Rough figures, taken from calculations and perturbed at random

rhombohedral LaAlO3 (R-3c, No. 167), vacancy-magnesium pair (V_O–Mg_Al) / approximate HSE / binding energy (positive if they attract) (Mg_Al(-1) + v_O(+2) → Mg_Al–v_O(+1)): -0.18 eV